ML estimates for known or invented materials:

crystal & symmetry & system & method & remark & result \\
\hline
LiMg4LaF12 & I41md & (116) surface & ML-r2SCAN & - & surface energy 0.75 J/m² \\
Mn$_{2}$ICl$_{2}$F & P3m1, no. 156 & - & ML-HSE06 & - & estimated band gap 3.22 eV \\
lanthanum oxide (0001) with a lead(001) overlayer & - & - & ML-r2SCAN+rVV10 with HSE06 band edges & - & electron barrier 2.27 eV \\
Tb$_{0.7}$Zr$_{0.3}$O$_{1.65}$/SiGe heterojunction & - & - & ML-r2SCAN with hybrid band edges & a learned potential made the glass; this method failed a lab check; 4f levels left out & electron barrier 1.98 eV \\
KScCd2S4 & C2221 & - & ML-r2SCAN+rVV10 & - & bulk modulus 32.9 GPa \\
HgZn$_{2}$S$_{3}$ & Cc, no. 9 & at 300 K & ML-r2SCAN+rVV10 & - & isotopically pure lattice thermal conductivity 2.05 W/(m K) \\
amorphous Al-Hf-La-O (cation ratio Al:Hf:La = 40:37:23) & - & - & ML-r2SCAN with HSE06's shift & a learned potential made the glass; this method failed a lab check & estimated Tauc gap 5.77 eV \\
Ba2Pd6SbAs & R-3m & - & ML-r2SCAN & - & formation energy -0.70 eV per atom \\
yttrium(III) selenide(010) slab & Fddd, no. 70 & - & an ML model of the study of adsorption in HSE06+D4 (starting from r2SCAN's structures) & - & adsorption energy of O by HSE06+D4 1.06 eV \\
RhSnS & P2$_{1}$/c, no. 14 & - & ML-r2SCAN & - & hole mass 0.35 m_e \\
zirconia with a crystalline Ti$_{3}$Hf metal gate & - & - & ML-r2SCAN & a learned potential made the glass; this method failed a lab check & effective work function 3.55 eV \\
Sc(BrO$_{4}$)$_{2}$(OH)·H$_{2}$O & P2$_{1}$/c, no. 14 & - & ML-r2SCAN+rVV10 & - & electron effective mass 3.5 electron masses \\